Compound; Symmetry; Case; Method; Remark; Result
BaGeO2(SO4); P-1; Ba self-interstitial; ML-HSE; further charges may be stable; transition level above valence band (+1/0) 4.13 eV
cubic ZnS(110) with a M-GdNbO4(110) overlayer; -; -; ML-r2SCAN+rVV10; this method failed a lab check; work of separation 0.85 J/m²
Pd8AlBi2; C2/m; -; ML-r2SCAN+rVV10; -; shear modulus 31.5 GPa
Sm2O2Te; I4/mmm; -; ML-HSE; -; energy of formation -3.12 eV/atom
In; I41/amd; Mo in dilute solid solution; ML-r²SCAN; -; heat of solution from its element 2.12 eV
AlxGa1−xSb (x = 0.4375)/Cd0.625Mg0.375Se0.9375Te0.0625 interface on a (110) InAs0.125P0.875 substrate; -; -; ML-HSE06 + spin-orbit coupling; this method failed a lab check; electron barrier from the first layer into the second -0.55 eV
(11-20) Zr3GaC2 surface; P63/mmc; -; an ML model of the study of adsorption in HSE06 (starting from r2SCAN's structures); -; adsorption energy of O by HSE06 -2.44 eV
HfSiS/1L PdSe2 contact; -; -; ML-r2SCAN+rVV10; -; unrelaxed work of separation 0.27 J/m²
(10-12) AgTa4S8 surface; P63/mmc; -; ML-r²SCAN; -; work function 5.15 eV
(0001) Rb2Nd2TeSe3 surface; R-3m; -; ML-r2SCAN+rVV10; 4f levels left out; ionization energy 1.77 eV
TiAl-terminated Ti3AlC(001) with an In(101) overlayer; -; -; ML-r2SCAN+rVV10; this method failed a lab check; work of separation 1.95 J/m²
CsOsF6; P1; -; ML-HSE; -; estimated band gap 3.58 eV
Y3GaO6; R-3; -; ML-r2SCAN+rVV10; -; mean electron mass 0.51 m_e
BaRu2O6; P321; at 300 K; ML-r²SCAN; -; isotopically pure lattice thermal conductivity 5.3 W/(m K)
(110) Co3O4 surface; Imma; -; ML-r²SCAN; -; surface energy 1.60 J/m2
Hf8Ti8ZnO; Pm; -; ML-r²SCAN; -; plasma frequency 1.85 eV
PtAlSnTe4; C2; -; ML-HSE06+D3; -; estimated band gap 0.00 eV
VO(AsO4); P4/n; Ti incorporated on the vanadium sublattice; ML-r2SCAN with HSE06 band edges; further charges may be stable; transition level above valence band (0/-1) 1.19 eV
PdCu3Al2; Fddd; -; ML-r²SCAN; -; estimated band gap 0.00 eV
Ta(110)/1L h-BN contact; -; -; ML-r2SCAN+rVV10; -; unrelaxed work of separation 0.32 J/m²
Fddd TiGe2(111) on P4/mmm TiAl(110); -; -; ML-r2SCAN+rVV10; this method failed a lab check; work of separation 2.63 J/m²
Ca3Al2N4; C2/c; (001) surface, from the bulk band edges; ML-HSE; -; ionization energy 3.92 eV
amorphous Y53S47 oxide; -; -; ML-r²SCAN; a learned potential made the glass; static dielectric constant 10.5
(110) As3SiTe4 surface; Pm-3m; -; ML-r2SCAN+rVV10; -; surface energy 0.27 J/m2
PtBi2 on SiGe(001); -; -; ML-r2SCAN with HSE06 band edges; this method failed a lab check; electron barrier 0.81 eV
RbPaN2; R-3m; -; ML-r2SCAN+rVV10; without LO-TO splitting; top optical phonon 594 cm-1
Li2CdPdBr6; P-3m1; -; ML-r2SCAN+U; -; bulk modulus 17.4 GPa
GaPO4(01−12) with a Ta(110) overlayer; -; -; ML-r2SCAN+rVV10; this method failed a lab check; work of separation 2.32 J/m²
MgIr4Sn6; I-42m; (110) surface; ML-r²SCAN; -; surface energy 1.15 J/m2
Hg0.3125Mg0.6875S0.3125Se0.6875/GaSb interface on a (001) In0.75Ga0.25As substrate; -; -; ML-HSE06 + spin-orbit coupling; this method failed a lab check; hole barrier from the first layer into the second -1.87 eV
La2ZnNiS5; P21/c; -; ML-DD-r2SCANH with spin-orbit coupling; -; estimated band gap 2.00 eV
(100) KCaCd(BF4)F4 surface; I-4m2; -; ML-r²SCAN; -; ionization energy 8.83 eV